Compound, Space group, System, Functional, Result
NbLaCu2, No. 166, -, ML-r2SCAN, elastic constant (C44) 21.2 GPa
K4CdAsP, No. 160, -, ML-r²SCAN and r²SCAN+rVV10, ionic permittivity 3.33
Ag4Ni3Ta2O10, No. 12, -, ML-r²SCAN+U, gap slope with pressure 7 meV/GPa
Cd2Nb2SeS3, P3m1, -, ML-r2SCAN, cohesive energy 4.25 eV/atom
Y3Mn2Ge7, No. 65, -, ML-r2SCAN, rms Fermi velocity 3.85 ×10⁵ m/s
YbBa4Cd, No. 216, -, ML-r2SCAN, volume 48.9 Å³ per atom
Li5Ti4Nb5SiO25, No. 1, -, ML-r2SCAN, largest longitudinal g 49 mV m/N
BaCoGe2O6, No. 15, at T = 300 K, ML-r²SCAN+U, median speed (heat carriers) 2.67 km/s
NaCr5Se8, No. 12, -, ML-r²SCAN shifted to the HSE06 gap, refractive index at long wavelengths 3.32
MoMn3Pt12, No. 139, -, ML-r2SCAN, states at Fermi level with spin-orbit coupling 0.73 per eV per atom
Li4AgCl5, No. 160, -, ML-r²SCAN+rVV10, hole mass (in the ab plane) 1.26 m_e
La2Ir2Ni, C2/c, -, ML-r2SCAN, reflectance (450 nm) 52.1 %